Compound & Space group & System & Functional & Remark & Result \\
\hline
ZnMn2UO6 & P-1, no. 2 & - & ML-r2SCAN+U & - & shear modulus 37.9 GPa \\
Ti(In) alloy at 600 K & - & - & ML-r²SCAN & - & segregation free energy at grain boundaries (ΔF_seg) -0.23 eV \\
amorphous Mo56Zr44 oxide & - & - & ML-r2SCAN+rVV10 & a learned potential made the glass & E-modulus 67 GPa \\
La3YSc4O12 & Pm, no. 6 & calcium-for-yttrium substitution (CaY), at the chemical potential limit most favorable to the defect & ML-r2SCAN with HSE06 band edges & further charges may be stable & formation energy with the Fermi level at midgap -0.72 eV \\